Estimates, from a fitted model

For each compound: ML-estimated formation enthalpy [eV per atom]; ML-estimated thermal conductivity [W/(m K)]; ML-estimated Debye θ [K]; ML-estimated shear modulus G [GPa]
V4Ge3, -0.39 4.3 476 91
P2MoW2O13, -2.24 3.9 383 43.2
BiF2, -2.06 2.4 220 24.6
V5Ga3, -0.26 6.0 420 78
Hf2AlNi, -0.52 16 298 59
monoclinic Rb3GaO3 (No. 12), -1.84 1.3 232 14.9
Ag3I2Br, -0.36 0.18 104 5.7
NH4Eu(SeO4)2, -1.32 1.7 296 18.0
Hf2F3, -2.77 3.9 278 41.0
Na2Al2CdBr6Cl16, -1.09 0.67 139 4.27
Cmcm AgIO2F2, -0.85 0.42 162 9.7
CaSi3, -0.29 18 511 48.3
Zn3In4Te6Se3, -0.56 1.7 192 18.4
HfSi3, -0.46 26 485 96
cubic Yb2InGa (No. 225), -0.56 20 197 25.5
Rb6Sm2Pd3F24, -2.73 1.0 226 14.0
ZrCo2Ge, -0.60 18 394 80
cubic Yb2Hf2O7 (No. 227), -3.79 2.7 447 97
Co3Hf, -0.31 31 322 62
Cu2SeO3, -0.76 1.7 265 19.5
WSO6, -1.73 4.3 308 28.3
NaCu0.15Sn1.85O4, -1.92 4.2 431 48.0
tetragonal K2PbCl4 (No. 123), -1.78 0.76 174 8.5
Ga5AgO8, -2.02 5.6 443 56
InN2, 0.32 29 455 83
Ta2HgO6, -2.54 3.0 345 66
MoP2O8, -2.19 5.0 448 37.5
AlOF, -3.73 25 828 108
YSi3, -0.43 19 468 53
K2BS5, -0.87 1.3 221 8.3
TiNi5, -0.30 25 445 86
SmZn4, -0.37 20 307 41.4